Machine-learning estimates, not calculations

compound & space group & case & functional & remark & result \\
\hline
diamond cubic Si & - & Ag on Si's site next to interstitial Cu & ML-predicted HSE06 & - & pair binding energy at total charge 0 0.99 eV \\
wurtzite AlN & - & Co_i(+3) & ML-estimated r2SCAN & - & energy barrier for diffusion (excluding formation) 2.86 eV \\
polar orthorhombic HfO2 & - & Na on Hf's site next to interstitial N & ML-HSE06 & - & binding energy (positive if they attract) (Na_Hf(-3) + N_i(+2) → Na_Hf–N_i(-1)) 2.13 eV \\
4H-SiC & - & nearest-neighbor pair of a Na_i interstitial and interstitial F & surrogate HSE06 & - & energy gain upon F_i(+1) + Na_i(+1) → F_i–Na_i(+2) 0.13 eV \\
InGaZnO4 & P2/m & 1NN complex of the Sn-on-Zn substitution with one Y atom in place of a host Zn atom, an ordered alloy & ML-estimated HSE06 & shallow levels aren't counted & +2/+1 transition level relative to the CBM (downward) 0.17 eV \\
wurtzite GaN & - & Nb on Ga's site next to Sn on Ga's site & ML-estimated HSE06 & - & fixed-charge binding energy for Nb_Ga(0) + Sn_Ga(+1) → Nb_Ga–Sn_Ga(+1) 0.11 eV \\
bixbyite In2O3 & - & Nb_In substitutional defect and a single Mn interstitial side by side & ML-estimated HSE06 & - & binding energy at E_F = mid-gap -1.24 eV \\
θ-Al2O3 & - & Se on the O site paired with a O vacancy carrying total charge +2 & ML-r2SCAN & - & activation energy for migration 2.67 eV \\
cubic Sc2O3 & - & Ge at a site normally held by Sc next to one C atom in an interstitial position & ML-estimated HSE06 & shallow levels aren't counted & ε(+5/+3) measured down from the conduction band edge 3.89 eV \\
monoclinic ZrO2 & - & Sn substituting for Zr next to Y on the Zr site & surrogate HSE06 & - & complex binding energy, Sn_Zr(0) + Y_Zr(-1) → Sn_Zr–Y_Zr(-1) 0.11 eV \\
hexagonal La2O3 & - & interstitial Cr atom directly beside As occupying one O site & surrogate HSE06 & shallow levels aren't counted & transition level below conduction band (0/-1) 1.42 eV \\
α-quartz SiO2 & - & first-neighbour pair formed by Li on the Si sublattice and one Nb atom in place of a host Si atom & ML-predicted HSE06 & shallow levels aren't counted & energy of the -2/-3 transition above the valence band top 7.44 eV \\